Approximate values from a learned model for real and hypothetical materials

* SrRhAuSn2 intermetallic (P4/nmm): ML-r2SCAN meta-GGA shear wave velocity 1.7 km s⁻¹
* CsGdF4 (Pnma): ML-r2SCAN meta-GGA shear wave velocity 2.0 km s⁻¹
* cadmium zirconium titanium nitride (Cd3Zr2TiN6) (C2/m): ML-r2SCAN meta-GGA shear wave velocity 3.3 km s⁻¹
* ZrZnGa intermetallic (Imma): ML-r2SCAN meta-GGA shear wave velocity 3.4 km s⁻¹